Estimates for ideal, clean interfaces

Calculations on a MnTiO3(10-14) (R-3)/K2S3(100) (Cmc21) junction with ML-predicted r2SCAN+rVV10 yield a W_sep of 0.67 J/m^2. With ML-predicted r2SCAN+rVV10, we obtain for a Bi(0001) (R-3m)/CaGa4O7(20-1) (C2/c) junction (remark: this method failed a lab check: work of separation) a W_sep of 0.52 J/m^2. Calculations on R-3m LiPb(01-12) on Pca21 HfO2(110) with ML-predicted r2SCAN+rVV10 (remark: this method failed a lab check: work of separation) yield a W_sep of 1.59 J/m^2. Calculations on Ce(111) deposited on TiO2(100) (rutile structure) with ML-predicted r2SCAN+rVV10 (remark: this method failed a lab check: a work of adhesion's change between two substrates) yield a W_sep of 2.3 J/m^2. With ML-predicted r2SCAN+rVV10, we obtain for a MoO2(101) (P42/mnm)/Al(110) (Fm-3m) junction a W_sep of 2.33 J/m^2. With ML-predicted r2SCAN+rVV10, we obtain for a BaZrN2(001) (P4/nmm)/Ba2NF(10-14) (R-3m) junction a W_sep of 1.03 J/m^2. Calculations on Pm-3m RuAl(110) on F-43m BeS(110) with ML-predicted r2SCAN+rVV10 (remark: this method failed a lab check: work of separation) yield a W_sep of 1.49 J/m^2. With ML-predicted r2SCAN+rVV10, we obtain for a PtSi(100) (Pnma)/TiPtSn(110) (F-43m) junction (remark: this method failed a lab check: work of separation) a W_sep of 2.98 J/m^2. With ML-predicted r2SCAN+rVV10, we obtain for Fm-3m LaH2(111) on P63/mmc Ho(0001) a W_sep of 1.78 J/m^2. Calculations on a Ni2Si(001) (Pnma)/Sr2PdO3(001) (Immm) junction with ML-predicted r2SCAN+rVV10 (remark: this method failed a lab check: work of separation) yield a W_sep of 1.64 J/m^2. With ML-predicted r2SCAN+rVV10, we obtain for a Cu(100) (Fm-3m)/BaAg2(112) (Imma) junction a W_sep of 2.06 J/m^2. Calculations on P63/mmc Mg(10-11) on Immm Na2PtO2(001) with ML-predicted r2SCAN+rVV10 (remark: this method failed a lab check: work of separation) yield a W_sep of 0.81 J/m^2. With ML-predicted r2SCAN+rVV10, we obtain for Ag(111) deposited on AlN(11−20) (wurtzite type) (remark: this method failed its lab check) a W_sep of 1.15 J/m^2. With ML-predicted r2SCAN+rVV10, we obtain for P63/mmc Ti(0001) on P63mc Ru7B3(0001) a W_sep of 6.4 J/m^2. Calculations on a HfB2(10-11) (P6/mmm)/Y5Ge3(10-10) (P63/mcm) junction with ML-predicted r2SCAN+rVV10 yield a W_sep of 3.1 J/m^2. Calculations on a Pd2Si(10-10) (P-62m)/CoSi(111) (P213) junction with ML-predicted r2SCAN+rVV10 yield a W_sep of 3.82 J/m^2. Calculations on a CoAl(110) (Pm-3m)/Mo(110) (Im-3m) junction with ML-predicted r2SCAN+rVV10 yield a W_sep of 4.94 J/m^2. Calculations on a LaSb(100) (Fm-3m)/LaSn3(110) (Pm-3m) junction with ML-predicted r2SCAN+rVV10 yield a W_sep of 0.99 J/m^2. With ML-predicted r2SCAN+rVV10, we obtain for Pm-3m YZn(110) on P-3m1 La2O3(01-11) (remark: this method failed a lab check: work of separation) a W_sep of 1.22 J/m^2. Calculations on a Bi2Ir2O7(100) (Fd-3m)/TaN(10-10) (P-6m2) junction with ML-predicted r2SCAN+rVV10 yield a W_sep of 1.3 J/m^2. With ML-predicted r2SCAN+rVV10, we obtain for a MgB2(0001) (P6/mmm)/PaAs2(001) (P4/nmm) junction a W_sep of 2.47 J/m^2. With ML-predicted r2SCAN+rVV10, we obtain for a W(111) (Im-3m)/ZrW2(111) (Fd-3m) junction a W_sep of 5.69 J/m^2. With ML-predicted r2SCAN+rVV10, we obtain for CuAu(101) deposited on V-terminated SrVO3(001) (cubic perovskite type) (remark: this method has passed no lab check, and failed one on pairs that react) a W_sep of 1.16 J/m^2. With ML-predicted r2SCAN+rVV10, we obtain for a Ti3AlN(110) (Pm-3m)/Ca(110) (Fm-3m) junction a W_sep of 2.24 J/m^2. With ML-predicted r2SCAN+rVV10, we obtain for Cmcm ZrSi2(010) on F-43m ScNiSb(110) (remark: this method failed a lab check: work of separation) a W_sep of 2.43 J/m^2. Calculations on a MgAg(110) (Pm-3m)/NbB(010) (Cmcm) junction with ML-predicted r2SCAN+rVV10 yield a W_sep of 2.76 J/m^2. Calculations on Pm-3m YAg(100) on P63/mmc LiNbO2(0001) with ML-predicted r2SCAN+rVV10 (remark: this method failed a lab check: work of separation) yield a W_sep of 0.88 J/m^2. With ML-predicted r2SCAN+rVV10, we obtain for a Nb3Au(100) (Pm-3n)/HfSi(210) (Pnma) junction a W_sep of 3.89 J/m^2. With ML-predicted r2SCAN+rVV10, we obtain for a LaPb3(100) (Pm-3m)/KF(100) (Fm-3m) junction (remark: this method failed a lab check: work of separation) a W_sep of 0.42 J/m^2. With ML-predicted r2SCAN+rVV10, we obtain for a Hf2Te(100) (C2/m)/TiTe2(0001) (P-3m1) junction a W_sep of 1.01 J/m^2. Calculations on F-43m AlSb(100) on I-42m Cu2CdSiTe4(001) with ML-predicted r2SCAN+rVV10 yield a W_sep of 1.52 J/m^2. With ML-predicted r2SCAN+rVV10, we obtain for a Li(110) (Im-3m)/Mo2N(001) (I41/amd) junction a W_sep of 2.2 J/m^2.